At the ML-HSE06 level, the (010) surface plane of Y2CoMnO6 (space group P21/c) (from the bulk band edges) shows an ionisation energy of 6.4 eV.
According to ML-r2SCAN, Ag8Pd3Cu (space group P4/mmm) has a bulk modulus B of 124 GPa.
According to ML-r2SCAN, amorphous Si67Al25Y8 oxide (remark: a learned potential made the glass) has a predicted band gap (tail states included) of 4.7 eV.
According to ML-DD-RSH-CAM with spin-orbit coupling, Rb2Sc2PaTe6 (space group C2/m) has a predicted energy band gap of 2.0 eV.
According to ML-HSE06, NaLiCdSiS4 (space group Pc) has a predicted energy band gap of 3.9 eV.
At the ML-r2SCAN on a learned potential's paths level, v_Ca migration in CaGeAs2 (space group I-42d) (ion charge: 2, path: the easiest) shows a migration barrier of 0.5 eV.
At the ML-r2SCAN level, amorphous Co-P-Nb (12 at.% P and 7 at.% Nb, balance Co) (remark: a learned potential made the glass) shows a ΔE_form of 0.0 eV atom⁻¹.
According to ML-r2SCAN+U, YAsO4 (space group I41/amd) (for T = 300 K) has an isotope-pure lattice thermal conductivity (LTC) of 13 W m-1 K-1.
According to an ML model of a dielectric-dependent hybrid + SOC, the KNbO3/Ba0.5Ca0.5ZrO3 heterojunction, (001) orientation, at the in-plane lattice constant of SrZr0.5Ti0.5O3 (remark: this method failed a lab check) has a conduction-band edge of Ba0.5Ca0.5ZrO3 above that of KNbO3 of 2.2 eV.
At the ML-r2SCAN+rVV10 level, the (40-3) surface of PrZrCl7 (space group C2/m) shows a specific surface energy of 0.2 J m⁻².
At the ML-r2SCAN+rVV10 level, P2O5 (space group C2/m) (for T = 300 K) shows an isotope-pure lattice thermal conductivity (LTC) of 10 W m-1 K-1.
At the ML-r2SCAN level, the HfMo/a-HfSiO4 interface (remark: a learned potential made the glass; this method failed a lab check) shows an effective gate work function φ_m,eff of 4.0 eV.
At the ML model of a dielectric-dependent hybrid + SOC level, the β-Al0.5In0.5GaO3/β-Al1.5Ga0.5O3 heterojunction, (001) orientation, at the in-plane lattice constant of β-Al1.5In0.5O3 (remark: this method failed a lab check) shows a conduction-band edge of β-Al1.5Ga0.5O3 above that of β-Al0.5In0.5GaO3 of 1.3 eV.
At the ML-HSE06 level, C2O3 (space group P212121) shows a high-frequency dielectric constant of 2.3.
According to ML-r2SCAN, Rb7CaGd2B15O30 (space group R32) has a ΔH_f of -2.7 eV atom⁻¹.
According to ML-r2SCAN, the (151) surface plane of Ta24W7Co (space group Fmmm) has an E_vac − E_F of 4.8 eV.
At the ML-r2SCAN+rVV10 level, the Fe(100)/GaS(0001) interface (remark: this method failed a lab check) shows a work of separation W_sep of 0.9 J m⁻².
According to ML-HSE06, the (100) surface plane of Sr2CoC2O7 (space group P-421m) (from the bulk band edges) has an ionisation energy of 6.5 eV.
According to ML-r2SCAN+rVV10, Y7BBr12 (space group R-3) has a ΔH_f of -1.8 eV atom⁻¹.
According to ML-r2SCAN and r2SCAN+rVV10, LiBS3 (space group P21/c) has an ε(0) of 9.
According to ML-r2SCAN+rVV10, TiCdCu2GeS5 (space group P-42m) has a directionally averaged lattice thermal conductivity κ_l at 300 K for a monoisotopic composition (Peierls–Boltzmann equation, r2SCAN) of 2.7 W m-1 K-1.
At the ML-r2SCAN+rVV10 level, amorphous aluminum lanthanum titanium oxide (Al0.37La0.36Ti0.27O1.635) (remark: a learned potential made the glass) shows a ΔE_form of -3.5 eV atom⁻¹.
At the ML-r2SCAN level, a dilute Y solute in Au (space group Fm-3m) shows a solution enthalpy referenced to the pure solute element of -2.7 eV.
At the ML-r2SCAN+rVV10 level, CuZn(110)/zircon-structured HfSiO4(101) (remark: this method failed a lab check) shows a work of separation W_sep of 1.1 J m⁻².